These calculated values have been blurred a little, so none is exact.

We consider a Ge–Sc defect pair (Ge_Al–Sc_Al) in wurtzite aluminum nitride (P6_3mc), for which the approximate r2SCAN pair binding energy (positive means attraction) for Ge_Al^1- + Sc_Al^0 → (Ge_Al-Sc_Al)^1- is 0.17 eV.
The approximate r2SCAN data give the pair binding energy (positive means attraction) for Nb_Hf^1- + Si_Hf^0 → (Nb_Hf-Si_Hf)^1- for a Nb–Si defect pair (Nb_Hf–Si_Hf) in monoclinic hafnium oxide (P2_1/c) as about 0.07 eV.
The entry for a C–La defect pair (C_O–La_Zr) in HZO (Pc, long-range-ordered alloy) records the approximate PBE0 pair binding energy (positive means attraction) for C_O^1+ + La_Zr^1- → (C_O-La_Zr)^0 as about 1.14 eV.
Going by approximate HSE06, the pair binding energy (positive means attraction) for Si_Hf^2- + Ti_Hf^2- → (Si_Hf-Ti_Hf)^4- for Si on Hf's site next to Ti on Hf's site in HfO2 (Pca21) (remark: Si_Hf–Ti_Hf(-4) may not be converged) should be -0.24 eV.
According to approximate HSE06, the pair binding energy (positive means attraction) for N_O^1- + H_i^1- → (N_O-H_i)^2- for a N–H defect pair (N_O–H_i) in m-hafnium oxide equals -0.4 eV.
With exchange and correlation described by approximate HSE06, the pair binding energy (positive means attraction) for Fermi energy at mid-gap for a C–O defect pair (C_Si–O_C) in beta-silicon carbide is 1.66 eV.
The approximate HSE06 result for the pair binding energy (positive means attraction) for B_Si^1- + V_N^3+ → (B_Si-V_N)^2+ of a B–vacancy defect pair (B_Si–V_N) in beta-silicon nitride (P6_3/m) is 3.9 eV.
According to approximate r2SCAN, the pair binding energy (positive means attraction) for Hf_Y^1+ + Zr_Y^1+ → (Hf_Y-Zr_Y)^2+ for a Hf–Zr defect pair (Hf_Y–Zr_Y) in cubic yttrium oxide equals about -0.26 eV.
Using approximate HSE06, we find that the pair binding energy (positive means attraction) for Fermi energy at mid-gap for B on Si's site next to S on Si's site in diamond cubic Si (Fd-3m) is 0.7 eV.
The entry for a Sc–Y defect pair (Sc_Hf–Y_Hf) in ferroelectric orthorhombic hafnium oxide (remark: the host may rearrange around Sc_Hf–Y_Hf(0)) records the approximate r2SCAN pair binding energy (positive means attraction) for Sc_Hf^0 + Y_Hf^0 → (Sc_Hf-Y_Hf)^0 as 0.3 eV.
Approximate r2SCAN predicts the pair binding energy (positive means attraction) for V_Ge^0 + V_Ge^0 → (V_Ge-V_Ge)^0 for a vacancy of Ge next to a vacancy of Ge in diamond-cubic Ge (Fd-3m) (remark: v_Ge–v_Ge(0) may not be converged) to be 1.3 eV.
The value we adopt for the approximate PBE0 pair binding energy (positive means attraction) for Mg_Al^0 + N_O^3+ → (Mg_Al-N_O)^3+ of a Mg–N defect pair (Mg_Al–N_O) in α-alumina (R-3c) is about 1.8 eV.
